Formula; Space group; Case; Method; Result
LiSr2(BO3)Cl2; R32; -; ML-r2SCAN; infrared intensity IIR of the strongest IR-active phonon 1993 km/mol
TlIn3O5; C2/m; at 300 K; ML-r2SCAN; lattice contribution to the thermal diffusivity 0.88 mm²/s